ML estimates for materials that may not exist (not calculations).

ML-r2SCAN predicts that NbV4W3 (Pmmm) has an absorption cross section per particle volume (C_abs/V) for a small sphere immersed in water, 700 to 1350 nm of 4.83 μm²/μm³.